ML estimates for known or invented materials (not simulated directly)

Compound; Symmetry; Case; Functional; Result
Ag₂BeZrTe₄; I4̄2m; Ag diffusion via vacancies, ion charge: 1, path: the easiest; ML-HSE06 on a learned potential's paths; migration barrier 0.49 eV
Be₆MoBi₂; P6̄2m; -; ML-r²SCAN; plasma frequency 3.15 eV